Estimated by a model fitted to DFT

Task: estimate the ML-r²SCAN+rVV10 result for Tl(0001) on AlN(11−20) (wurtzite structure) (remark: this method failed its lab check).
Answer: ideal work of separation (W_sep) 0.7 J m⁻²

Q: What does ML-r²SCAN+rVV10 give for a MoP(10-11)/MgAl2C2(10-11) junction (remark: this method failed a lab check: work of separation)?
A: The separation work is 1.7 J m⁻².

Task: estimate the ML-r²SCAN+rVV10 result for a PrMg2(111)/Au(100) junction.
Answer: separation work 3 J m⁻²

Q: What does ML-r²SCAN+rVV10 give for Fm-3m TbTe(100) on I4/mcm Zr2Si(101)?
A: The separation work is 1.6 J m⁻².

Task: estimate the ML-r²SCAN+rVV10 result for P63/mmc Nb4AlC3(0001) on P-6m2 WC(10-10).
Answer: separation work 5.7 J m⁻²

Task: estimate the ML-r²SCAN+rVV10 result for a Cd(0001)/LaBr3(10-10) junction (remark: this method failed a lab check: work of separation).
Answer: separation work 0.3 J m⁻²

Task: estimate the ML-r²SCAN+rVV10 result for R-3c Ni3C(01-12) on I4/mcm Hf2Ge(211).
Answer: separation work 4.1 J m⁻²

Q: What does ML-r²SCAN+rVV10 give for a MoN(11-20)/Hf2Te(100) junction?
A: The separation work is 2.6 J m⁻².